# Properties predicted by machine learning for real and hypothetical materials

Crystal & Theory & Remark & n-type Schottky barrier height [eV] \\
\hline
Fd-3m YPt2(100) on P-6m2 InSe(0001) & ML-r²SCAN+rVV10 with HSE06 band edges & this method failed a lab check & 0.54 \\
Te2O5(001) contacted by WP2(111) & ML-r²SCAN+rVV10 with HSE06 band edges & this method failed a lab check & 0.66 \\
Fm-3m Ni(100) on P-3m1 CaMg2As2(0001), fit 3 & ML-r²SCAN+rVV10 with HSE06 band edges & this method failed a lab check & 0.57 \\
Ga2Te5(121) contacted by ZrSi2(010) & ML-r²SCAN+rVV10 with HSE06 band edges & this method failed a lab check & 0.63 \\
rhombohedral Ga2O3(01-12) contacted by Ir2Si(001) & ML-r²SCAN+rVV10 with HSE06 band edges & this method failed a lab check & 1.13 \\
Mg2GeO4(110) contacted by Al(110) & ML-r²SCAN+rVV10 with HSE06 band edges & this method failed a lab check & 1.18 \\
Sr2Ge(100) contacted by WC(10-10) & ML-r²SCAN+rVV10 with HSE06 band edges & this method failed a lab check & 0.53 \\
cubic C(100) contacted by Fe(100), fit 2 & ML-r²SCAN+rVV10 with HSE06 band edges & this method failed a lab check & 4.25 \\
PbZrO3(001) contacted by LaRh2(110) & ML-r²SCAN+rVV10 with HSE06 band edges & this method failed a lab check & 0.53 \\
Cu2CdSiTe4(001) contacted by AuSn4(010) & ML-r²SCAN+rVV10 with HSE06 band edges & this method failed a lab check & 0.52 \\
LiF(100) contacted by HfB12(110), fit 2 & ML-r²SCAN+rVV10 with HSE06 band edges & this method failed a lab check & 5.17 \\
SrBi2Ta2O9(100) contacted by ScSi(001) & ML-r²SCAN+rVV10 with HSE06 band edges & this method failed a lab check & 0.56 \\
P4/mmm MnAl(001) on Pnma SrH2(100) & ML-r²SCAN+rVV10 with HSE06 band edges & this method failed a lab check & 1.18 \\
MgGeAs2(101) contacted by cubic NbN(100) & ML-r²SCAN+rVV10 with HSE06 band edges & this method failed a lab check & 0.82 \\
MgO(100) contacted by MgAg(100) & ML-r²SCAN+rVV10 with HSE06 band edges & this method failed a lab check & 2.81 \\
RbLaS2(0001) contacted by PdCoO2(01-12) & ML-r²SCAN+rVV10 with HSE06 band edges & this method failed a lab check & 3.14 \\